1. junction between Zn0.8125Mg0.1875O and AlN grown on GaN(0001): ML-HSE06+SOC (remark: this method failed a lab check) conduction band offset of AlN with respect to Mg0.1875Zn0.8125O 1.48 eV
2. B2Sr3Cl12 [P-1, #2]: ML-HSE06 ion-clamped dielectric constant 2.74
3. Ba2CdO2Br2 [I212121, #24]: ML-r2SCAN+rVV10 shear modulus μ 17.5 GPa
4. LiGaTi2O6 (lithium gallium titanium oxide) [R3, #146], (01-12) face: ML-r2SCAN ionization energy 7.19 eV
5. SrO2 (001) (I4/mmm) on CuGaSe2 (101) (I-42d): ML-r2SCAN+rVV10 (remark: this method failed a lab check) work of separation 0.37 J m-2
6. Mg15Fe3Si7O32 [Pnma, #62], migration of the Mg vacancy, ion charge: 2, path: the easiest: ML-HSE06 on a learned potential's paths migration energy ΔE_m 1.39 eV
7. TiV2InFe3O13 [Pnnm]: ML-r2SCAN+U and HSE06 ε(0) 18.5
8. MgSnO2F2 [Pca21, #29]: ML-r2SCAN, quasi-harmonic to first order α_V/3 at 300 K (r2SCAN) 9.7 ppm/°C
9. Sr3Ga2Sn2 [Immm]: ML-r2SCAN predicted energy band gap 0.00 eV
10. LaSc3Se6 [Pccm]: ML-r2SCAN+rVV10 electron band mass 0.73 m₀
11. N-doped Au at 500 K: ML-r2SCAN grain boundary segregation free energy -0.35 eV
12. Sn2SbO3 [Immm, #71]: ML-r2SCAN+U+rVV10 bulk modulus B 53 GPa
13. barium titanium oxide [R3m, #160], Ta incorporated on the Ti sublattice: ML-r2SCAN with HSE06 band edges (remark: further charges may be stable) (+/0) CTL above the VBM 3.57 eV
14. Hf2Ta4GaC3S3 [P-3m1]: ML-r2SCAN bulk modulus B 103 GPa
15. BaSrMoWO8 [P21/c, #14]: ML-r2SCAN hole mass 9.1 m₀
16. junction between YInO3 and SrTiO3 grown on CaZrO3(001): an ML model of a dielectric-dependent hybrid+SOC (remark: this method failed a lab check) valence band offset of YInO3 with respect to SrTiO3 -0.18 eV
17. Rh5CuZn2B2 (rhodium copper zinc boride) [P4/mbm, #127], (201) face: ML-PBEsol WF 4.88 eV
18. HfTiC2 (hafnium titanium carbide) [R-3m, #166], neutral vacant C site, C-rich: ML-r2SCAN energy of formation 0.92 eV
19. In2AlN3 (indium aluminum nitride) [Cmc21, #36], neutral vacant In site, In-rich: ML-r2SCAN energy of formation 5.98 eV
20. amorphous 97GeO2·3SnO2: ML-r2SCAN+rVV10 (remark: a learned potential made the glass) dens. 3.65 g/cm³
21. Ba2ZnO3 (barium zinc oxide) [C2/c, #15], Sc incorporated on the Zn sublattice, under the most favorable growth conditions for the defect: ML-r2SCAN with HSE06 band edges (remark: further charges may be stable) defect formation enthalpy with the Fermi energy at midgap -0.14 eV
22. amorphous 42.9Al2O3·41.3GeO2·15.9Sc2O3: ML-HSE06 (remark: a learned potential made the glass) predicted bandgap with tail states 5.05 eV
23. C5H4GaSO3Sb [P21/c, #14]: ML-r2SCAN+rVV10 (remark: without LO-TO splitting) top zone-centre optical mode 3191 cm⁻¹
24. AlAs0.9375Sb0.0625/GaAs on GaP(001): ML-HSE06+SOC (remark: this method failed a lab check) valence band offset of AlAs0.9375Sb0.0625 with respect to GaAs -0.42 eV